{"compound": "Si0.25Ge0.65625Sn0.09375/In0.125Al0.875As on AlSb(001)", "method": "ML-HSE06 with spin–orbit coupling", "remark": "this method failed a lab check", "valence-band edge of Si0.25Ge0.65625Sn0.09375 above that of In0.125Al0.875As [eV]": 0.8}
{"compound": "Si1−xGex (x = 0.96875)/InxGa1−xAs (x = 0.125) interface, (110) orientation, at the in-plane lattice constant of Zn0.4375Cd0.5625Se", "method": "ML-HSE06 with spin–orbit coupling", "remark": "this method failed a lab check", "valence-band edge of Si0.03125Ge0.96875 above that of In0.125Ga0.875As [eV]": 0.5}
{"compound": "Al0.4375Ga0.5625As0.375P0.625/Si1−xGex (x = 0.875) interface, (110) orientation, at the in-plane lattice constant of Ge", "method": "ML-HSE06 with spin–orbit coupling", "remark": "this method failed a lab check", "valence-band edge of Al0.4375Ga0.5625As0.375P0.625 above that of Si0.125Ge0.875 [eV]": -1.0}
{"compound": "In0.25Ga0.75As0.6875Sb0.3125/GaP1−xSbx (x = 0.75) interface, (001) orientation, at the in-plane lattice constant of InP", "method": "ML-HSE06 with spin–orbit coupling", "remark": "this method failed a lab check", "valence-band edge of In0.25Ga0.75As0.6875Sb0.3125 above that of GaP0.25Sb0.75 [eV]": -0.2}